formula & symmetry & theory & electronic part of the relative permittivity (ε_el) \\
\hline
MnFe₃(PO₄)₄ & Pm & ML-HSE06 & 3.45 \\
La₃AsO₆ & Cmc2₁ & ML-HSE06 & 3.77 \\